README: all listed values are machine-learned estimates of what the stated method would give and should not be cited as calculations or measurements. Some random noise has been added.

In ML-predicted HSE06, the E<sub>b</sub> for neutral pair from neutral constituents (positive if bound) associated with interstitial aluminum neighboring interstitial titanium in diamond cubic Si is 1.0 eV.
We report the ML-predicted HSE06 Eb (neutral pair from neutral constituents, energy released on pairing) for an iron–palladium defect pair (Fe_i–Pd_Ge) in zinc blende SiGe (ordered mixed crystal) as 1.7 eV.
Question: For a pair made of a substitutional oxygen impurity and a substitutional niobium impurity in silicon-I, what is the binding energy for neutral pair from neutral constituents (isolated defects minus complex) in ML-predicted HSE06? Answer: about 2.1 eV.
Our ML-predicted HSE06 estimate of the binding energy of the complex (energy cost of separating the pair) for neutral pair from neutral constituents for the C(Si)-Cl(Si) complex in elemental silicon (Si) is 1.39 eV.
The ML-predicted HSE06 E_bind (energy released on pairing) for neutral pair from neutral constituents for the selenium-scandium pair (Se_Si–Sc_i) in zinc-blende SiGe (F-43m, an ordered alloy) is about 1.4 eV.
Question: For a complex of a substitutional Br dopant and a B interstitial defect in Si, what is the pair binding energy (neutral pair from neutral constituents, positive means attraction) in ML-predicted HSE06? Answer: 3.42 eV.
Next is a hafnium interstitial defect adjacent to a hafnium interstitial defect in Si, where ML-predicted HSE06 puts the binding energy (positive if they attract) (between neutral defects) at 1.4 eV.
This section concerns a vacancy with two Ga and two Mg on neighbouring lattice sites in Si (remark: all defects neutral), whose overall binding energy in ML-predicted HSE06 is 6.4 eV.
Q: What is the ML-predicted HSE06 pairing energy (neutral pair from neutral constituents, positive means attraction) for Cr_Si–O_Ge in zincblende SiGe (ordered alloy)? A: 2.2 eV.
In the ML-predicted HSE06 description of Si containing interstitial oxygen attached to a monovacancy with four Al substituted in its first shell, the neutral-interstitial binding energy is 3.32 eV.
The ML-predicted HSE06 value of the complex binding energy (positive if bound) for neutral defects for interstitial C next to interstitial Pt in diamond-cubic Ge (Fd-3m) is 0.9 eV.
Our ML-predicted HSE06 estimate of the overall binding energy for the BAs2V complex in diamond-cubic Ge (remark: all defects neutral) is 2.99 eV.
Modelling a complex of an In substitutional and an Al substitutional (In_Si–Al_Si) in Si (silicon) with ML-predicted HSE06, one finds that the binding energy (positive if they attract) (between neutral defects) is about 0.25 eV.
[ML-predicted HSE06] The incremental binding energy (separate cluster and interstitial minus the combined complex, all neutral) for diamond-cubic Ge (Fd-3m) containing the lithium interstitial attached to a single AlV defect is 1.2 eV.
